Estimates for ideal, clean interfaces

estimated r2SCAN+rVV10 gives Sr2In2O5(100) (Ima2) with a LaZn(100) (Pm-3m) overlayer (remark: this method failed a lab check: work of separation) a work of separation of 3.83 J/m².
estimated r2SCAN+rVV10 predicts that P63/mmc PtSb(10-10) on Pm-3m PrHg(100) has a work of separation of 2.33 J/m².
estimated r2SCAN+rVV10 predicts that Ca2Ge(001) (Pnma) with a CoAl(110) (Pm-3m) overlayer (remark: this method failed a lab check: work of separation) has a work of separation of 1.72 J/m².
estimated r2SCAN+rVV10 predicts that Pt2Ge3(201) (Pnma) with a Nb(110) (Im-3m) overlayer has a work of separation of 3.72 J/m².
estimated r2SCAN+rVV10 predicts that Ir4Si5(001) (P21/m) with a Co2Si(101) (Pnma) overlayer has a work of separation of 4.55 J/m².
estimated r2SCAN+rVV10 predicts that Imm2 Cu2GeTe3(010) on P3121 Te(10-10) (remark: this method failed a lab check: work of separation) has a work of separation of 0.45 J/m².
estimated r2SCAN+rVV10 predicts that HfZrO4(001) (P21) [ferroelectric hafnia (100)] with a HfH2(112) (I4/mmm) overlayer (remark: this method failed a lab check: work of separation) has a work of separation of 1.65 J/m².
estimated r2SCAN+rVV10 gives P213 FeSi(100) on F-43m ZnTe(110) a work of separation of 1.27 J/m².
estimated r2SCAN+rVV10 predicts that NaF(100) (Fm-3m) with a Ti4O5(001) (I4/m) overlayer (remark: this method failed a lab check: work of separation) has a work of separation of 0.88 J/m².
estimated r2SCAN+rVV10 predicts that C2/c Ta6S(001) on Im-3m Cr(110) has a work of separation of 4.29 J/m².
estimated r2SCAN+rVV10 gives LiO(11-20) (P63/mmc) with a HoTl(110) (Pm-3m) overlayer (remark: this method failed a lab check: work of separation) a work of separation of 5.19 J/m².
estimated r2SCAN+rVV10 gives Pnma TiSi(210) on Cmcm MgTi2O5(110) (remark: this method failed a lab check: work of separation) a work of separation of 1.32 J/m².